Estimated by a model fitted to DFT

{"formula": "Fd-3m ZrMo2(111) on Pm-3m TiIr3(111)", "xc": "ML-predicted r2SCAN+rVV10", "work of separation W_sep [J m⁻²]": 5.87}
{"formula": "MgO(100) on top of RbGeI3(100)", "xc": "ML-predicted r2SCAN+rVV10", "work of separation W_sep [J m⁻²]": 0.22}
{"formula": "InGaAs2(100) [zincblende (110)] on top of LaYO3(001)", "xc": "ML-predicted r2SCAN+rVV10", "work of separation W_sep [J m⁻²]": 1.47}
{"formula": "Co(0001) deposited on polar orthorhombic hafnia-structured HfO2(110)", "xc": "ML-predicted r2SCAN+rVV10", "remark": "this method failed a lab check: a work of adhesion's change between two substrates", "work of separation W_sep [J m⁻²]": 1.75}
{"formula": "P-3m1 Ta2C(0001) on Cmcm YGe3(001)", "xc": "ML-predicted r2SCAN+rVV10", "work of separation W_sep [J m⁻²]": 3.63}
{"formula": "CrB4(100) on top of Pt(100)", "xc": "ML-predicted r2SCAN+rVV10", "work of separation W_sep [J m⁻²]": 5.17}
{"formula": "IrGe4(0001) on top of TiSe2(0001)", "xc": "ML-predicted r2SCAN+rVV10", "work of separation W_sep [J m⁻²]": 1.01}
{"formula": "Fe(100) on top of Rb2CaH4(001)", "xc": "ML-predicted r2SCAN+rVV10", "remark": "this method failed a lab check: work of separation", "work of separation W_sep [J m⁻²]": 0.29}
{"formula": "Cmce CoGe2(110) on Pm-3m FeCo(110)", "xc": "ML-predicted r2SCAN+rVV10", "work of separation W_sep [J m⁻²]": 3.61}
{"formula": "Ta2N(11-2-1) on top of KNdTe2(10-11)", "xc": "ML-predicted r2SCAN+rVV10", "remark": "this method failed a lab check: work of separation", "work of separation W_sep [J m⁻²]": 1.07}
{"formula": "CuZn(110) deposited on Mo-ended Mo3Si(110)", "xc": "ML-predicted r2SCAN+rVV10", "remark": "this method has passed no lab check, and failed one on pairs that react", "work of separation W_sep [J m⁻²]": 4.1}
{"formula": "Ni3C(01-12) on top of HoHg(110)", "xc": "ML-predicted r2SCAN+rVV10", "work of separation W_sep [J m⁻²]": 3.37}
{"formula": "BaSnO3(110) on top of YSF(10-10)", "xc": "ML-predicted r2SCAN+rVV10", "work of separation W_sep [J m⁻²]": 1.38}
{"formula": "C2/m TaSb2(001) on P63/mmc WB2(0001)", "xc": "ML-predicted r2SCAN+rVV10", "work of separation W_sep [J m⁻²]": 4.49}
{"formula": "Pt2Ge(10-10) on top of rock-salt NbN(100)", "xc": "ML-predicted r2SCAN+rVV10", "work of separation W_sep [J m⁻²]": 2.39}
{"formula": "TiGa3(001) on top of LaCu2(0001)", "xc": "ML-predicted r2SCAN+rVV10", "work of separation W_sep [J m⁻²]": 2.7}